# Properties predicted by machine learning

Q: What does ML-r2SCAN meta-GGA give for Gd2Sc2Si3S12 (No. 15)?
A: The formation energy is -1.55 eV atom⁻¹.

Task: estimate the ML-HSE06 with spin–orbit coupling result for an In0.4375Al0.1875Ga0.375As0.625P0.375/AlGaAs (Al fraction 0.5) heterostructure, coherently strained to (110)-oriented InP (remark: this method failed a lab check).
Answer: conduction-band edge of Al0.5Ga0.5As above that of In0.4375Al0.1875Ga0.375As0.625P0.375 0.26 eV

Task: estimate the ML-HSE06 hybrid DFT result for an indium-on-tellurium antisite in In3GaTe4 (No. 194) (remark: further charges may be stable).
Answer: (+/0) defect level above the top of the valence band 0.42 eV

Task: estimate the ML-r2SCAN meta-GGA result for Rh2P on InP(001).
Answer: interfacial energy 0.84 J m-2